Surrogate-model predictions

## polar orthorhombic HfO2, complex of an extra Li atom between lattice sites and the Li_Hf substitutional defect at nearest-neighbour separation
ML-estimated HSE06 results
remark: shallow levels aren't counted
E(+1/0) − E_VBM: 0.91 eV

## zircon-type HfSiO4, Cd_Si-P_Si complex
ML-predicted HSE06 results
binding energy (positive if they attract) (Cd_Si(+1) + P_Si(+1) → Cd_Si–P_Si(+2)): -0.02 eV

## α-quartz GeO2, Ba on Ge's site next to W on Ge's site
estimated HSE06 results
binding energy (attraction positive) for Ba_Ge(0) + W_Ge(+2) → Ba_Ge–W_Ge(+2): 1.1 eV

## silicon, complex of Ga replacing a Si atom and Pd on the Si site
surrogate HSE06 results
binding energy in the neutral charge state: 1.16 eV

## hexagonal La2O3 (space group P-3m1), complex of Lu replacing a La atom and a N atom occupying an O site
ML-estimated HSE06 results
remark: shallow levels aren't counted
0/-1 level, VBM-referenced: 2.3 eV

## sphalerite-type CdTe, substitutional Fe on the Cd site immediately neighbouring Si at a site normally held by Cd
ML-HSE06 results
fixed-charge binding energy for Fe_Cd(0) + Si_Cd(0) → Fe_Cd–Si_Cd(0): 0.19 eV

## 2H-WS2 (space group P63/mmc), O substituting for S beside Be in place of one W atom
estimated HSE06 results
remark: shallow levels aren't counted
-2/-3 ionization level above the VBM: 1.13 eV

## wurtzite ZnO, single Cl interstitial as a nearest neighbour of a single Li atom replacing Zn
surrogate HSE06 results
binding energy evaluated at the conduction band's bottom: 1.14 eV

## Si2N2O, interstitial W carrying total charge +3, orthorhombic
ML-predicted r2SCAN results
migration energy: 1.18 eV

## 2H-MoS2 (space group P63/mmc), W on Mo's site next to interstitial Cl
ML-HSE06 results
remark: shallow levels aren't counted
transition level above valence band (+1/0): 0.79 eV

## β-Ga2O3 (space group C2/m), Ga at an interstitial site paired with the Li-on-Ga substitution at nearest-neighbour distance
ML-estimated HSE06 results
binding energy with the Fermi level at the conduction band's bottom: 2.92 eV

## 4H-SiC, nearest-neighbour pair of B at a site normally held by Si and substitutional Sn on the Si site
ML-estimated HSE06 results
binding energy with pair and constituents neutral: 0.24 eV

## bulk 2H-WSe2, substitutional K on the W site and Ga at a site normally held by Se side by side
ML-predicted HSE06 results
remark: shallow levels aren't counted
thermodynamic +1/0 level above the valence band: 0.19 eV

## SiGe (space group F-43m), vanadium migration by the interstitial mechanism, ordered zinc-blende, charge 0
ML-predicted r2SCAN results
migration barrier: 1.32 eV

## zircon, ZrSiO4, Br_O + V_O complex [+3]
ML-estimated HSE06 results
energy barrier for diffusion (excluding formation): 2.94 eV

## α-quartz SiO2, H_i interstitial beside substitutional Be on the Si sublattice
ML-predicted HSE06 results
remark: shallow levels aren't counted
0/-1 level relative to the VBM: 1.57 eV

## cubic Sc2O3 (space group Ia-3), interstitial F paired with substitutional Ca on the Sc site at nearest-neighbour distance
ML-estimated HSE06 results
energy lowering upon pairing, Ca_Sc(0) + F_i(+1) → Ca_Sc–F_i(+1): 1.14 eV

## bixbyite In2O3, nearest-neighbor pair of Re replacing an In atom and Hf in place of one In atom
ML-predicted HSE06 results
remark: shallow levels aren't counted
+5/+4 thermodynamic level (from VBM): 0.95 eV

## wurtzite AlN, Nb_Al-S_N complex
ML-estimated HSE06 results
binding energy (Fermi level at the conduction band's bottom): 1.67 eV

## zinc-blende BN, one La atom in place of a host B atom in the first coordination shell of a single Al atom replacing B
estimated HSE06 results
fixed-charge binding energy for Al_B(0) + La_B(+2) → Al_B–La_B(+2): 0.34 eV

## litharge-type SnO, Na on the Sn sublattice with Al occupying one Sn site as its nearest neighbour
ML-HSE06 results
binding energy evaluated at the valence band's top: 0.37 eV

## ZB GaAs, fluorine atom occupying an arsenic site paired with magnesium at a gallium site
surrogate HSE06 results
reaction energy gain for F_As(0) + Mg_Ga(-1) → F_As–Mg_Ga(-1): 1.15 eV

## zinc-blende InP, B on In's site next to Ga on P's site
ML-estimated HSE06 results
remark: shallow levels aren't counted
thermodynamic charge transition level (0/-1) from the valence band: 0.92 eV

## diamond, interstitial Ti [+2]
estimated HSE06 results
hopping barrier for long-range diffusion: 2.37 eV